Machine-learning estimates, not calculations

Pm-3m Ti3AlN(110) on R-3m Ti8C5(01-12); ML-estimated r²SCAN+rVV10; work of separation per unit area: 3.93 J/m2
Ta₂N (101̄0)/PrCd (111); ML-estimated r²SCAN+rVV10; work of separation per unit area: 2.9 J/m2
Fm-3m LaH2(111) on I4/mmm Ca4As2O(101); ML-estimated r²SCAN+rVV10 (remark: this method failed a lab check: work of separation); work of separation per unit area: 0.96 J/m2
Pnma NdScO3(100) on P-4m2 Ga2AsP(112) [zincblende (110)]; ML-estimated r²SCAN+rVV10; work of separation per unit area: 1.45 J/m2